Estimated by a model fitted to DFT

At the ML-r2SCAN+rVV10 level, Pm-3m ScRh3(110) on P63/mmc Mg(0001) shows a work of separation of 3.28 J/m².

At the ML-r2SCAN+rVV10 level, Pt(001) on CaSnO3(001) (orthorhombic perovskite structure) (remark: this method failed a lab check: a work of adhesion's change between two substrates) shows a work of separation of 2.01 J/m².

According to ML-r2SCAN+rVV10, P6/mmm CoSn(10-10) on Pm-3m Mg3NF3(100) (remark: this method failed a lab check: work of separation) has a work of separation of 1.21 J/m².

At the ML-r2SCAN+rVV10 level, Sr₄P₂O(101) (I4/mmm) deposited on MgO(100) (Fm-3m) shows a work of separation of 0.49 J/m².

According to ML-r2SCAN+rVV10, Ir(001) on Mo-ended Mo2B(001) (CuAl2 structure) (remark: this method has passed no lab check, and failed one on pairs that react) has a work of separation of 6.32 J/m².

At the ML-r2SCAN+rVV10 level, Cu₃Au(111) (Pm-3m) deposited on NaI(110) (Fm-3m) (remark: this method failed a lab check: work of separation) shows a work of separation of 0.56 J/m².

According to ML-r2SCAN+rVV10, MoB₂(10-14) (R-3m) deposited on CuS₂(110) (Pa-3) has a work of separation of 2.61 J/m².

At the ML-r2SCAN+rVV10 level, Pm-3m YbHg(110) on Pm-3m SrHg(100) shows a work of separation of 1.58 J/m².

According to ML-r2SCAN+rVV10, Pb₂OClF(111) (Cmme) deposited on SrMg₂As₂(0001) (P-3m1) has a work of separation of 0.99 J/m².

At the ML-r2SCAN+rVV10 level, ThSe(100) (Fm-3m) deposited on Cu₂ZnGeTe₄(100) (I-4) (remark: this method failed a lab check: work of separation) shows a work of separation of 0.98 J/m².

At the ML-r2SCAN+rVV10 level, P4/mmm MnPt(101) on R-3m KLaTe2(01-12) (remark: this method failed a lab check: work of separation) shows a work of separation of 1.23 J/m².

According to ML-r2SCAN+rVV10, Er(10-10) (P6₃/mmc) deposited on TaN(10-10) (P-62m) has a work of separation of 4.09 J/m².

At the ML-r2SCAN+rVV10 level, NbN(10-11) (P-6m2) deposited on SrCN₂(01-12) (R-3m) (remark: this method failed a lab check: work of separation) shows a work of separation of 1.6 J/m².

According to ML-r2SCAN+rVV10, Tb(0001) (P6₃/mmc) deposited on WN(10-10) (P-6m2) has a work of separation of 3.5 J/m².

At the ML-r2SCAN+rVV10 level, PtSb(10-10) (P6₃/mmc) deposited on TmAu(110) (Pm-3m) shows a work of separation of 2.11 J/m².

According to ML-r2SCAN+rVV10, Rb₂CaH₄(001) (I4/mmm) deposited on KBr(100) (Fm-3m) has a work of separation of 0.31 J/m².

According to ML-r2SCAN+rVV10, BaTiO₃(110) (P4mm) deposited on CdSiAs₂(110) (I-42d) has a work of separation of 1.31 J/m².

At the ML-r2SCAN+rVV10 level, Al(111) (Fm-3m) deposited on Ba₂OTe(001) (P4/nmm) (remark: this method failed a lab check: work of separation) shows a work of separation of 0.5 J/m².

According to ML-r2SCAN+rVV10, P4/mmm PdHg(111) on F-43m InP(110) (remark: this method failed a lab check: work of separation) has a work of separation of 1.57 J/m².

According to ML-r2SCAN+rVV10, Ta₂N(0001) (P-31m) deposited on Ti₈C₅(0001) (R-3m) has a work of separation of 6.3 J/m².

According to ML-r2SCAN+rVV10, Pm-3m PdCu3(100) on Pm-3m TiTc(110) has a work of separation of 3.89 J/m².

At the ML-r2SCAN+rVV10 level, W₅Si₃(100) (I4/mcm) deposited on Ta₄N₅(001) (I4/m) shows a work of separation of 2.39 J/m².

At the ML-r2SCAN+rVV10 level, CuAlTe₂(001) (I-42d) deposited on PrOI(001) (P4/nmm) shows a work of separation of 0.23 J/m².

At the ML-r2SCAN+rVV10 level, TaIr₃(110) (Pm-3m) deposited on Nb(110) (Im-3m) shows a work of separation of 5.68 J/m².